K2SrMgCl6 (P1) by ML-r2SCAN+rVV10 → vibrational Helmholtz free energy at 100 K 20.5 meV/atom
In$_2$La$_2$O$_7$Sr (P4$_2$/mnm, tetragonal) by ML-DFT-r2SCAN → vibrational Helmholtz free energy at 100 K 46.8 meV/atom
CsTaTeO6 (Imma) by ML-DFT-r2SCAN → vibrational Helmholtz free energy at 100 K 63.1 meV/atom
FGeO$_3$P (P4$_1$22, tetragonal) by ML-r2SCAN+rVV10 → vibrational Helmholtz free energy at 100 K 79.8 meV/atom
Au$_3$O$_4$Sb (I$\bar{4}$2m, tetragonal) by ML-DFT-r2SCAN → vibrational Helmholtz free energy at 100 K 43.6 meV/atom
AsS$_4$Sc (P$\bar{1}$, triclinic) by ML-r2SCAN+rVV10 → vibrational Helmholtz free energy at 100 K 39.9 meV/atom
Mn$_3$NiSnTb (P$\bar{3}$m1, trigonal) by ML-DFT-r2SCAN → vibrational Helmholtz free energy at 100 K 21.9 meV/atom
Hf6CuP2 (P-62m) by ML-DFT-r2SCAN → vibrational Helmholtz free energy at 100 K 25.8 meV/atom